Output of a DFT surrogate (not calculations).

Q: What does ML-r²SCAN+U give for Ba16Co15O44Sr [P-1]?
A: The shear wave velocity is 2.57 km s⁻¹.

Task: estimate the ML-r2SCAN result for CsN2P [Cmce].
Answer: electron-polaron binding energy Eb 109 meV

Q: What does ML-r2SCAN give for UB6O12 [R-3]?
A: The electron-polaron binding energy Eb is 353 meV.

Task: estimate the ML-r2SCAN result for GaNb2Ni2Sb [I-42d].
Answer: F_vib including zero-point energy at 100 K 32.9 meV atom⁻¹

Task: estimate the ML-r2SCAN result for Ca2Fe2Pt9Rh [C222].
Answer: reflectance at 550 nm 62.8 %

Q: What does ML-r2SCAN give for Ag3Ge3RbSc26Te14 [R3m]?
A: The atomization energy per atom is 4.32 eV atom⁻¹.

Task: estimate the ML-r²SCAN+rVV10 result for OsBeGe [I4mm] (at 300 K).
Answer: median phonon MFP for thermal transport 55 nm

Q: What does ML-HSE06 give for CaMn2O14P4 [P1]?
A: The RI is 1.73.

Q: What does ML-r2SCAN give for Al5Ta4 [I4/mmm]?
A: The energy width ΔE of the hyperbolic window is 0.000 eV.

Task: estimate the ML-r2SCAN result for SnZrCu10 [Pmmm].
Answer: negative of the ratio of the real to the imaginary part of the permittivity at 633 nm 0.52

Task: estimate the ML-r2SCAN result for Pd2SrTe [Pna21].
Answer: interconnect figure of merit ρλ 144 ×10⁻¹⁶ Ω m²

Q: What does ML-r²SCAN+rVV10 give for Ag2O3Rb2SeZr [P1]?
A: The predicted minimum vertical gap between the valence and conduction bands is 2.17 eV.

Q: What does ML-r²SCAN+rVV10 give for CaCs2Cu2Yb [P-4m2]?
A: The atomization energy per atom is 2.41 eV atom⁻¹.

Task: estimate the ML-r2SCAN result for In6TiZn6 [Immm].
Answer: density ρ 7.29 g/cm³

Q: What does ML-r2SCAN give for CoRuV [P-62m]?
A: The elastic constant C44 is 117.5 GPa.

Task: estimate the ML-r2SCAN result for AsCa2Ge3Mn4 [P-4m2].
Answer: reflectance at 450 nm 43.6 %

Task: estimate the ML-r2SCAN result for Ba4Bi3NiO12 [C2/m].
Answer: lowest Drude plasma frequency 0.86 eV

Task: estimate the ML-r2SCAN result for Ca8Mn3Al3Zn2Ni3 [Cm].
Answer: interband ε2 at 3 eV 7.43

Q: What does ML-r2SCAN give for Ho3P2Te [P-3m1]?
A: The density ρ is 7.78 g/cm³.

Task: estimate the ML-r²SCAN shifted to the HSE06 gap result for CoCu2MgS4 [I-4].
Answer: birefringence Δn at long wavelengths 0.055

Q: What does ML-r2SCAN give for Cs3Rb3UO6 [P-1]?
A: The band strength A of the most intense IR absorption is 1692 km/mol.

Q: What does ML-r2SCAN give for Fe5Ir4Al [Cmmm]?
A: The interband ε2 at 5 eV is 8.09.

Q: What does ML-r²SCAN+rVV10 shifted to the HSE06 gap give for CsRbSb2Sr2 [P4mm]?
A: The n at 589 nm is 2.90.

Task: estimate the ML-r2SCAN result for Cu3O6W [R3c].
Answer: maximum piezoelectric strain constant in shear 11.2 pC/N

Q: What does ML-r²SCAN+rVV10 give for P4/nmm BaHI(001) on P-3m1 SrMg2Sb2(10-11)?
A: The shortest film–substrate distance is 2.95 angstrom.

Q: What does ML-r²SCAN+rVV10 shifted to the HSE06 gap give for RbCePo2 [P-1]?
A: The lowest photon energy with direct absorption coefficient α_dir ≥ 10 μm⁻¹ is 3.12 eV.

Q: What does ML-r2SCAN give for Ca3Au4B2 [C2/m]?
A: The D(EF) is 0.431 per eV per atom.

Task: estimate the ML-r2SCAN result for Cu2Mg4O14Sr9 [C2/m] (at 300 K).
Answer: percent of lattice heat conduction due to interband phonon tunneling 14.1

Task: estimate the ML-r2SCAN result for NP8 [Ia-3d].
Answer: elastic constant C44 31.4 GPa

Task: estimate the ML-r²SCAN+U shifted to the HSE06 gap result for V10Co2HO20 [P1].
Answer: lowest photon energy with direct absorption coefficient α_dir ≥ 1 μm⁻¹ 1.70 eV

Task: estimate the ML-r2SCAN result for Sr3GeO [Pnma].
Answer: Fröhlich coupling constant α for holes 0.54

Task: estimate the ML-r2SCAN result for Cu3Ge2Sr2 [F-43m].
Answer: reflectance at 450 nm 46.3 %